amorphous Ta70H19Co11 at 2.475 g/cm³ | ML-r2SCAN+rVV10 (remark: a learned potential made the glass) | per-atom formation energy 0.17 eV atom⁻¹
non-crystalline Ta0.69Al0.16Hf0.08Zr0.07O2.265 | ML-r2SCAN+rVV10 (remark: a learned potential made the glass) | per-atom formation energy -3.14 eV atom⁻¹
a-Co0.69Hf0.06B0.25 | ML-r²SCAN (remark: a learned potential made the glass) | per-atom formation energy -0.06 eV atom⁻¹
amorphous Ge57Pb43 oxide | ML-r2SCAN+rVV10 (remark: a learned potential made the glass) | per-atom formation energy -1.63 eV atom⁻¹